However they are worded, all statements below give machine-learned estimates of the named method's results, not calculations or measurements. Some random noise has been added.

If you need the dopant segregation energy (positive if the dopant prefers the semiconductor interior to every interface site) for an interstitial ruthenium atom located at the Si(110)/Au boundary (remark: an idealized interface), surrogate r2SCAN gives -1.08 eV.
With the surrogate HSE06 functional, the E_bind (neutral defects, positive if bound) for Sb on O's site next to interstitial F in Cu2O (Pn-3m) works out to 0.1 eV.
Q: What is the surrogate HSE06 E_bind (neutral defects, positive if bound) for B on Si's site next to interstitial Nb in 3C-SiC (F-43m)? A: 3.5 eV.
For YF$_3$(001) covered first with 9.2 atoms of fluorine per square nanometre and then with Sn(100) (remark: this method failed a lab check: a work of adhesion's change between two substrates), we find the surrogate r2SCAN+rVV10 relaxed work of separation to be 1.19 J m-2.
If surrogate HSE06 is used for an As atom occupying a Cd lattice site neighboring a Br atom occupying a Te lattice site (As_Cd–Br_Te) in cubic CdTe, the resulting binding energy (positive if they attract) (between neutral defects) is 0.6 eV.
The surrogate r2SCAN functional places the minimum segregation energy (interface minus semiconductor interior, at the most favourable site) for the B_i defect in the interfacial region of Ti$_2$Pd$_3$/Si(001) (remark: an idealized interface) at -3.74 eV.
The value we adopt for the surrogate HSE06 total binding energy (neutral cluster relative to all its separate neutral parts, positive if bound) of a dopant-vacancy complex of composition SeMgV in diamond-cubic germanium is 4.3 eV.
The surrogate HSE06 prediction for the pairing energy (neutral pair from neutral constituents, energy released on pairing) of interstitial Li next to interstitial Ni in theta-Al2O3 (C2/m) is 0.5 eV.
Evaluating the binding energy Eb (positive means attraction) for neutral defects for the As(Ge)–Ba(Ge) center in diamond-cubic germanium with surrogate HSE06 gives 1.70 eV.
